Surrogate-model predictions

SiC in P6₃mc, #186, Coᵢ migration, 4H, 1+ charge state
functional: estimated r2SCAN
migration barrier: 2.24 eV

rhombohedral LaAlO₃ in R3̄c, #167, chlorine incorporated on the oxygen sublattice neighboring an aluminum vacancy (Cl_O–V_Al)
functional: ML-predicted HSE06
remark: shallow levels aren't counted
transition level ε(2-/0) measured down from the CBM: 4.08 eV

HfO₂ in P2₁/c, #14, diffusion of the In_Hf-V_Hf complex, monoclinic, 5- charge state
functional: ML-predicted HSE06
migration barrier: 2.37 eV

GeO2 in P42/mnm, S migration by the interstitial mechanism, rutile, charge 0
functional: ML-estimated r2SCAN
migration barrier: 0.9 eV

monoclinic ZrO₂ in P2₁/c, #14, potassium incorporated on the zirconium sublattice neighboring titanium incorporated on the zirconium sublattice (K_Zr–Ti_Zr)
functional: surrogate HSE06
remark: shallow levels aren't counted
transition level ε(3-/-) measured from the VBM: 1.92 eV

w-AlN, indium incorporated on the aluminum sublattice neighboring zinc incorporated on the aluminum sublattice (In_Al–Zn_Al)
functional: ML-HSE06
E_bind for neutral pair from neutral constituents (energy released on pairing): 0.03 eV

2H-WS₂, fluorine incorporated on the sulfur sublattice neighboring molybdenum incorporated on the tungsten sublattice (F_S–Mo_W)
functional: ML-estimated HSE06
E_bind for F_S⁻ + Mo_W⁰ ⇌ (F_S-Mo_W)⁻ (energy released on pairing): 0.12 eV

alpha-Al2O3 in R-3c, As on O's site next to N on O's site
functional: ML-HSE06
remark: shallow levels aren't counted
transition level ε(3+/4+) measured from the VBM: 1.3 eV

β-Ga2O3 in C2/m, Ca on Ga's site next to Mg on Ga's site
functional: surrogate HSE06
remark: shallow levels aren't counted
transition level ε(-/0) measured from the VBM: 1.1 eV

wurtzite BeO, titanium incorporated on the beryllium sublattice neighboring interstitial iron (Ti_Be–Feᵢ)
functional: estimated HSE06
remark: shallow levels aren't counted
transition level ε(0/+) measured from the VBM: 5.6 eV

bixbyite In₂O₃ in Ia3̄, #206, zinc incorporated on the indium sublattice neighboring interstitial manganese (Zn_In–Mnᵢ)
functional: surrogate HSE06
E_bind for Zn_In⁻ + Mnᵢ⁺ ⇌ (Zn_In-Mnᵢ)⁰ (energy released on pairing): 1.09 eV

TiSi2 in Fddd, F migration by the interstitial mechanism, C54
functional: ML-r2SCAN
migration barrier: 0.81 eV